monoclinic Sn₂HgSb₉Pd₁₂ (space group Cm) by ML-r2SCAN meta-GGA => unscreened plasma frequency 4.10 eV
H solute in Cu at 400 K by ML-r2SCAN meta-GGA => segregation free energy at grain boundaries (ΔF_seg) -0.24 eV
La₀.₅Bi₀.₅AlO₃/YIn₀.₇₅Lu₀.₂₅O₃ interface, strained to La₀.₅Bi₀.₅Al₀.₅Sc₀.₅O₃ (001) by an ML model of a dielectric-dependent hybrid+SOC (remark: this method failed a lab check) => valence band offset of the first layer with respect to the second layer -0.10 eV
a-Te₁₂Se₈₈ by ML-r2SCAN+rVV10 (remark: a learned potential made the glass) => mass density 4.43 g/cc
tetragonal CO₅Be₉Br₅Cs (space group P4/nmm) by ML-r2SCAN and r2SCAN+rVV10 => ε_inf 3.07
La2Pd5Ir5 (space group Cmmm), (110) surface by ML-r2SCAN meta-GGA => E_surf 1.78 J/m^2
Ru2MnAl (space group I4/mmm) by ML-r2SCAN meta-GGA => predicted E_gap 0.00 eV
SiS2 (space group P21/c), Si on S's site by ML-r2SCAN+rVV10 with HSE06 band edges (remark: further charges may be stable) => ε(0/-1) − Ev 2.79 eV
tetragonal Ba₃IrO₆ (barium iridium oxide) (space group P4/mnc) by ML-HSE06 hybrid DFT => predicted E_gap 1.85 eV
Fm-3m AgBr (111) deposited on C2/m Lu₂Si₂O₇ (110) by ML-r2SCAN+rVV10 with HSE06 band edges => valence band offset of the film with respect to the substrate 2.02 eV
a-La₀.₆V₀.₄O₁.₉–GaN interface by ML-r2SCAN with hybrid band edges (remark: a learned potential made the glass; this method failed a lab check) => conduction-edge offset (insulator relative to the semiconductor) 1.38 eV
triclinic Si(PO₄)(OH) (space group P1), at 300 K by ML-r2SCAN meta-GGA => κL (isotopically pure) 11.8 W m⁻¹ K⁻¹
Ag3Ir on amorphous ZrO2 by ML-r2SCAN meta-GGA (remark: a learned potential made the glass) => work of adhesion Wad for rigid separation 0.59 J/m^2
orthorhombic intermetallic NbPtZn (space group Cmcm) by ML-HSE06 hybrid DFT => predicted E_gap 0.00 eV
a-Ag₂S₉₈ by ML-r2SCAN+rVV10 (remark: a learned potential made the glass) => Young's modulus E 11.2 GPa
orthorhombic UH₄C₅N₂O₇ (space group Fmm2) by ML-r2SCAN+rVV10 => effective mass of a hole (m*h) 6.6 m₀